Surrogate-model predictions

| formula | system | method | diffusion barrier [eV] |
|---|---|---|---|
| wurtzite BeO | mobile interstitial Ge with charge 0 | ML-predicted HSE06 | 0.85 |